Surrogate-model predictions

Compound	Method	Work of separation W_sep [J m-2]
cubic YPd3(110) on a cubic ZrN(100) substrate	ML-estimated r²SCAN+rVV10	2.6
cubic ScAl3(100) on a cubic LaPd3(110) substrate	ML-estimated r²SCAN+rVV10	3.68